Machine-learning estimates, not calculations

With surrogate r²SCAN+rVV10, we obtain for IrO2(100) [P42/mnm]/NdPO4(010) [P21/c] (remark: this method failed a lab check: work of separation) a work of separation of 1.12 J/m².
With surrogate r²SCAN+rVV10, we obtain for HfRu(110) [Pm-3m]/Si(110) [Fd-3m] (remark: this method failed a lab check: work of separation) a work of separation of 3.9 J/m².
Calculations on Pd3Te2(110) [Cmcm]/Co2MnSi(111) [Fm-3m] with surrogate r²SCAN+rVV10 yield a work of separation of 3.18 J/m².
With surrogate r²SCAN+rVV10, we obtain for Fddd TiSi2(010) on Ibam SiS2(110) (remark: this method failed a lab check: work of separation) a work of separation of 0.5 J/m².
Calculations on WC(10-10) [P-6m2]/Sb2Se3(100) [Pnma] with surrogate r²SCAN+rVV10 (remark: this method failed a lab check: work of separation) yield a work of separation of 0.91 J/m².
With surrogate r²SCAN+rVV10, we obtain for I4/mmm NbGa3(001) on Fd-3m NdPt2(110) a work of separation of 3.13 J/m².
Calculations on Ru4Si3(001) [Pnma]/YH2(111) [Fm-3m] with surrogate r²SCAN+rVV10 yield a work of separation of 2.44 J/m².
Calculations on P6222 NbSi2(10-11) on P4132 Nb3Al2C(100) with surrogate r²SCAN+rVV10 yield a work of separation of 3.74 J/m².
Calculations on Ba5Ta4O15(0001) [P-3m1]/TmN(100) [Fm-3m] with surrogate r²SCAN+rVV10 yield a work of separation of 0.58 J/m².
Calculations on I4/mmm Ba2ZnN2(001) on Ima2 Sr2In2O5(100) with surrogate r²SCAN+rVV10 yield a work of separation of 2.12 J/m².
Calculations on Fm-3m NbN(100) on P63/mmc MoTe2(0001) with surrogate r²SCAN+rVV10 (remark: this method failed a lab check: work of separation) yield a work of separation of 0.86 J/m².
Calculations on C2/m TiO(001) on Fm-3m CaF2(111) with surrogate r²SCAN+rVV10 (remark: this method failed a lab check: work of separation) yield a work of separation of 1.14 J/m².